Machine-learning estimates, not calculations

formula; functional; work per unit area to separate the interface into two free surfaces [J/m2]
Cmc21 Cs2Se3(010) on F-43m AlAs(100); ML-estimated r2SCAN+rVV10; 0.69